Rough figures, taken from calculations and perturbed at random.

The approximate HSE06 number for the acceptor level (-1/0) above E_v of the Y–Ta complex (Y_Hf–Ta_Hf) in ordered Hf0.5Zr0.5O2 (No. 7, ordered mixed crystal) is about 4.74 eV.
The approximate HSE06 double donor level (+1/+2) above E_v for the O–Hf complex (O_i–Hf_Y) in cubic Y2O3 is 0.38 eV.
This section concerns the Si–F complex (Si_Hf–F_O) in ordered Hf0.5Zr0.5O2 (No. 7, ordered mixed crystal) (remark: some electrons of F_O–Si_Hf(-3) may be the host's own; some electrons of F_O–Si_Hf(-5) may be the host's own; F_O–Si_Hf(-5) may not be converged), whose transition level (-5/-3) above E_v in approximate r²SCAN is about 4.4 eV.
When the Hf–Hf complex (Hf_Al–Hf_Al) in α-Al2O3 (No. 167) (remark: some electrons of Hf_Al–Hf_Al(-3) may be the host's own) is treated with approximate r²SCAN, the triple acceptor level (-3/-2) above E_v is about 7.24 eV.
In this work, the donor level (0/+1) above E_v for the C–C complex (C_Si–C_Si) in beta-Si3N4 (No. 176) at the approximate r²SCAN level is about 1.2 eV.
Approximate HSE06 puts the acceptor level (-1/0) above E_v for the vacancy–W complex (V_Ga–W_In) in InGaZnO4 (No. 10, ordered mixed crystal) (remark: W_In–v_Ga(0) can rearrange into a lower defect; W_In–v_Ga can rearrange into a lower defect) at 3.1 eV.
Approximate r²SCAN | the vacancy–Zr complex (V_O–Zr_Ga) in β-Ga2O3 | donor level (0/+1) above E_v | 2.78 eV
When B on Si's site next to Sn on Si's site in α-quartz SiO2 (P3221) (remark: the host may rearrange around B_Si–Sn_Si(-3); B_Si–Sn_Si(-3) may not be converged) is treated with approximate r²SCAN, the transition level (-3/-1) above E_v is 5.9 eV.
Our approximate PBE0 estimate of the transition level (0/+2) above E_v for the Y–C complex (Y_Zr–C_O) in m-ZrO2 is about 4.0 eV.
If approximate HSE06 is used for the C–C complex (C_Ga–C_Ga) in hexagonal GaN, the resulting double acceptor level (-2/-1) above E_v is 2.6 eV.
Density functional theory with approximate r²SCAN puts the double donor level (+1/+2) above E_v for the Ga–Fe complex (Ga_i–Fe_Ga) in hexagonal GaN (remark: Fe_Ga–Ga_i(+2) has rearranged away from the named sites; Fe_Ga–Ga_i(+1) has rearranged away from the named sites) at about 1.1 eV.
For the vacancy–B complex (V_Al–B_Al) in wurtzite AlN (remark: B_Al–v_Al can rearrange into a lower defect), the double acceptor level (-2/-1) above E_v at the approximate HSE06 level of theory is 2.45 eV.
